Estimates for ideal, clean interfaces

According to surrogate r²SCAN+rVV10, Co₂B (110) (I4/mcm) grown on LaCd (110) (Pm3̄m) has a work of separation of 3.55 J m-2.
At the surrogate r²SCAN+rVV10 level, C (0001) (P6₃/mmc) grown on BaAgSb (0001) (P6₃/mmc) (remark: this method failed a lab check: work of separation) shows a work of separation of 0.39 J m-2.
At the surrogate r²SCAN+rVV10 level, Pm-3m ZrRu(111) on Fm-3m Pd(111) shows a work of separation of 4.37 J m-2.
At the surrogate r²SCAN+rVV10 level, Zr (0001) (P6₃/mmc) grown on Sn (110) (I4₁/amd) shows a work of separation of 2.82 J m-2.
At the surrogate r²SCAN+rVV10 level, NdPt₂ (110) (Fd3̄m) grown on LaAlO₃ (101̄4) (R3̄c) (remark: this method failed a lab check: work of separation) shows a work of separation of 2.14 J m-2.
At the surrogate r²SCAN+rVV10 level, Hf₂Ge (112) (I4/mcm) grown on LaGaO₃ (110) (Pnma) (remark: this method failed a lab check: work of separation) shows a work of separation of 2.59 J m-2.
At the surrogate r²SCAN+rVV10 level, Pm-3m PrCd(110) on Pm-3m AuZn(111) shows a work of separation of 2.45 J m-2.
According to surrogate r²SCAN+rVV10, I4/mcm Co2B(110) on R-3m RbHoSe2(0001) (remark: this method failed a lab check: work of separation) has a work of separation of 0.46 J m-2.
At the surrogate r²SCAN+rVV10 level, Pm-3m TbMg(100) on Pm-3n Nb3Au(100) shows a work of separation of 3.4 J m-2.
According to surrogate r²SCAN+rVV10, P-6m2 MoP(10-11) on Immm CsS(011) (remark: this method failed a lab check: work of separation) has a work of separation of 0.72 J m-2.
According to surrogate r²SCAN+rVV10, Ta₂Si (101) (I4/mcm) grown on PrSF (001) (P4/nmm) (remark: this method failed a lab check: work of separation) has a work of separation of 1.66 J m-2.
According to surrogate r²SCAN+rVV10, LaZn (110) (Pm3̄m) grown on HfSi₂ (021) (Cmcm) has a work of separation of 2.6 J m-2.